{"compound": "intermetallic La21Mn35NiPt10", "space_group": "P-62m, no. 189", "method": "ML-r2SCAN", "density of states at the Fermi level [per eV per atom]": 0.76}
{"compound": "intermetallic AlRh5Pt6", "space_group": "Immm, no. 71", "method": "ML-r2SCAN", "interband contribution to ε2 at 0.5 eV": 200}